{"formula": "WCo2Na2O6", "sg": "R3m", "xc": "ML-r2SCAN+U", "hole DOS mass m_dh [m₀]": 7.2}
{"formula": "ordered MnSe0.5S2.5", "sg": "C2/c", "xc": "ML-r2SCAN+U", "hole DOS mass m_dh [m₀]": 1.75}
{"formula": "GaSrAsTe", "sg": "Cmc21", "xc": "ML-r²SCAN", "hole DOS mass m_dh [m₀]": 0.72}
{"formula": "Ru3PdNa4Rb4I18F6", "sg": "C2/c", "xc": "ML-r²SCAN", "hole DOS mass m_dh [m₀]": 3.34}